Surrogate-model predictions

Formula & Theory & Remark & Work of separation [J/m²] \\
\hline
MoSi2-type OsAl2(001) with an orthorhombic K2PtS2(001) overlayer & ML-estimated r2SCAN+rVV10 & - & 0.33 \\
orthorhombic Nb5B6(010) with a hexagonal Ru(0001) overlayer & ML-estimated r2SCAN+rVV10 & - & 5.19 \\
tetragonal Bi2O2Se(101) with a hexagonal CdSe(10-10) overlayer & ML-estimated r2SCAN+rVV10 & - & 0.46 \\
Au(001) on top of corundum-structured In2O3(11−20) & ML-estimated r2SCAN+rVV10 & this method failed a lab check: a work of adhesion's change between two substrates & 1.09 \\
C2/m NbAs2(20-1) on I41/amd ThCl4(101) & ML-estimated r2SCAN+rVV10 & this method failed a lab check: work of separation & 0.54 \\
defect chalcopyrite ZnIn2Se4(100) with an orthorhombic SrNbO3(101) overlayer & ML-estimated r2SCAN+rVV10 & this method failed a lab check: work of separation & 1.21 \\
rhombohedral ZnGeO3(0001) with an orthorhombic TiGe2(010) overlayer & ML-estimated r2SCAN+rVV10 & this method failed a lab check: work of separation & 1.01 \\
Fm-3m Cu(110) on Fm-3m RbF(100) & ML-estimated r2SCAN+rVV10 & this method failed a lab check: work of separation & 0.42 \\
Al(111) on top of RuB2(110) & ML-estimated r2SCAN+rVV10 & this method has passed no lab check, and failed one on pairs that react & 2.83 \\
hexagonal Pd2Ge(10-10) with a CsCl-type YbIn(110) overlayer & ML-estimated r2SCAN+rVV10 & - & 2.73 \\
Fe(110) on top of LaPO4(010) & ML-estimated r2SCAN+rVV10 & this method failed a lab check: a work of adhesion's change between two substrates & 0.78 \\
I4/mmm HfH2(112) on P6422 TaSi2(10-10) & ML-estimated r2SCAN+rVV10 & - & 3.7 \\
orthorhombic PbZrO3(001) with a cubic ZnAl2O4(100) overlayer & ML-estimated r2SCAN+rVV10 & - & 2.25 \\
rhombohedral CaGa2As2(11-20) with a cubic FeCo(110) overlayer & ML-estimated r2SCAN+rVV10 & this method failed a lab check: work of separation & 2.39 \\
Cu(111) on top of HfGeO4(112) & ML-estimated r2SCAN+rVV10 & this method failed a lab check: a work of adhesion's change between two substrates & 1.65 \\
R-3m PtCoO2(0001) on P21/c MoO2(010) & ML-estimated r2SCAN+rVV10 & - & 3.64 \\
cubic Cs2TeCl6(111) with a rhombohedral ScCl3(0001) overlayer & ML-estimated r2SCAN+rVV10 & - & 0.18 \\
P42/mnm IrO2(100) on I4/mmm WSi2(110) & ML-estimated r2SCAN+rVV10 & - & 3.36 \\
hexagonal BeO(0001)A with a rhombohedral MgB9N(0001) overlayer & ML-estimated r2SCAN+rVV10 & - & 2.94 \\
cubic ScAl3(100) with a β-Mo2N(100) overlayer & ML-estimated r2SCAN+rVV10 & - & 3.82 \\
cubic Si(100) with a cubic GaP(100) overlayer & ML-estimated r2SCAN+rVV10 & - & 2.36 \\
orthorhombic YAlO3(100) with a fcc Ag(100) overlayer & ML-estimated r2SCAN+rVV10 & this method failed a lab check: work of separation & 0.97 \\
Pm-3m ScPd3(100) on P6/mmm MgB2(10-11) & ML-estimated r2SCAN+rVV10 & - & 3.25 \\
Im-3m Ta(110) on Pnma PdGe(111) & ML-estimated r2SCAN+rVV10 & - & 4.11 \\
cubic TiRu(110) with a trigonal Sc2C(0001) overlayer & ML-estimated r2SCAN+rVV10 & - & 3.58 \\
orthorhombic AlInN2(100) [wurtzite (11-20)] with a cubic AgBr(110) overlayer & ML-estimated r2SCAN+rVV10 & - & 1.05 \\
bcc Ta(100) with a cubic Mo3Ga(100) overlayer & ML-estimated r2SCAN+rVV10 & - & 4.91 \\
cubic GaP(111)A with an orthorhombic CuTe(001) overlayer & ML-estimated r2SCAN+rVV10 & this method failed a lab check: work of separation & 0.37 \\
tetragonal TiH2(112) with a bcc Li(110) overlayer & ML-estimated r2SCAN+rVV10 & - & 1.42 \\
Fm-3m Co(100) on P4/mbm Hf3Si2(100) & ML-estimated r2SCAN+rVV10 & - & 4.29 \\
Pca21 PtGeSe(010) on Fdd2 Sr3As4(110) & ML-estimated r2SCAN+rVV10 & - & 0.99 \\
Li(110) on top of Si-terminated Mo5Si3(110) & ML-estimated r2SCAN+rVV10 & this method has passed no lab check, and failed one on pairs that react & 2.13 \\